ML-r2SCAN predicts that trigonal La₈Ca₈PC₈N in No. 164 has a cohesive energy of 4.89 eV per atom.